Learned estimates of DFT results for real and hypothetical materials (not first-principles results):

When Co3PdIn2 (space group Cmmm, No. 65) is calculated with ML-r2SCAN, the Drude plasma energy ħΩ_p is 4.48 eV.